* YSr4Si (Cmmm): ML-r²SCAN electrical resistivity at 300 K 50 micro-ohm cm
* Ta2Nb2FeNi (I4mm): ML-r²SCAN electrical resistivity at 300 K 33.7 micro-ohm cm
* TiGa5TcPdRu3 (C222): ML-r²SCAN electrical resistivity at 300 K 21.9 micro-ohm cm
* PaTaC2 (Pnma): ML-PBEsol electrical resistivity at 300 K 44.3 micro-ohm cm
* WPd3 (R-3m): ML-PBEsol with spin–orbit coupling electrical resistivity at 300 K 13.9 micro-ohm cm
* Ba7Mg7Si3Ni2 (Pmmn): ML-r²SCAN electrical resistivity at 300 K 117 micro-ohm cm
* W3Nb (P2/m): ML-PBEsol with spin–orbit coupling electrical resistivity at 300 K 5.3 micro-ohm cm
* Pt5GaSi (P4/mmm): ML-r²SCAN electrical resistivity at 300 K 20.4 micro-ohm cm
* Pd2S (P2_12_12): ML-r²SCAN electrical resistivity at 300 K 65 micro-ohm cm
* Mg3Pt4Rh3Au5 (R-3m): ML-PBEsol electrical resistivity at 300 K 20.7 micro-ohm cm
* Ti2B2N (P6_3/mmc): ML-r²SCAN electrical resistivity at 300 K 15.8 micro-ohm cm
* YHf3Cr3N4 (P-4m2): ML-r²SCAN electrical resistivity at 300 K 36.4 micro-ohm cm
* Zr4Ga2PdRu2 (P4mm): ML-PBEsol electrical resistivity at 300 K 36.2 micro-ohm cm
* cobalt dioxide (CoO2) (Aea2): ML-PBEsol electrical resistivity at 300 K 34.6 micro-ohm cm
* Hf3N2 (R-3m): ML-r²SCAN electrical resistivity at 300 K 30.4 micro-ohm cm
* Cu5Au3Te (Cmcm): ML-r²SCAN electrical resistivity at 300 K 16.8 micro-ohm cm
* TmMg2 (I4/mmm): ML-r²SCAN electrical resistivity at 300 K 15.6 micro-ohm cm
* Th2Sc2NbSe4 (R3m): ML-PBEsol electrical resistivity at 300 K 62 micro-ohm cm
* VFe2Os (I4/mcm): ML-PBEsol with spin–orbit coupling electrical resistivity at 300 K 38.5 micro-ohm cm
* Ga3PtO (Pm): ML-PBEsol electrical resistivity at 300 K 26.8 micro-ohm cm
* Y3Zr7Ru (P6_3/mmc): ML-r²SCAN electrical resistivity at 300 K 151 micro-ohm cm
* ZnPt4 (R-3m): ML-r²SCAN electrical resistivity at 300 K 10.9 micro-ohm cm
* MgCuSn (F-43m): ML-PBEsol with spin–orbit coupling electrical resistivity at 300 K 5.8 micro-ohm cm
* Np3SnC (Pm-3m): ML-r²SCAN electrical resistivity at 300 K 75 micro-ohm cm